crystal & symmetry & system & theory & remark & result \\
\hline
In3Os & Cmcm & - & ML-DFT-r2SCAN & - & Drude plasma energy ħΩ_p 3.44 eV \\
LaCo$_3$Si$_2$ & Imma & - & ML-DFT-PBEsol & - & predicted VBM–CBM gap 0.00 eV \\
Fe(110)/1L-GaS junction & - & - & ML-r²SCAN+rVV10 & - & unrelaxed work of separation W$_{sep}$ 1.14 J/m2 \\
Cs$_8$MoAs$_{14}$S$_4$(100) slab & C2 & from the bulk band edges & ML-r²SCAN+rVV10 & - & ionisation energy 3.41 eV \\
Fm-3m La(110) on R3m GeTe(11-20) & - & - & ML-r²SCAN+rVV10 with HSE06 band edges & this method failed a lab check & electron barrier height 0.42 eV \\
Cs3H5Cl3MnN2 & C2/c & - & ML-r²SCAN+rVV10 & - & shear modulus 8.1 GPa \\
Cd$_3$TaSbO$_8$ & P1 & - & ML-DFT-r2SCAN & - & shear modulus 63 GPa \\
Ga$_2$Hg$_3$Ge$_3$Se$_{10}$S$_2$ & P1 & at 300 K & ML-r²SCAN+rVV10 & - & monoisotopic lattice thermal conductivity 0.95 W m⁻¹ K⁻¹ \\